# Approximate values from a learned model (not simulated directly)

Q: What does ML-r2SCAN give for CuCd2GaS4 [P1, no. 1]?
A: The average lattice thermal conductivity κ_L at room temperature without isotope scattering (Boltzmann transport equation, r2SCAN) is 4.7 W/m·K.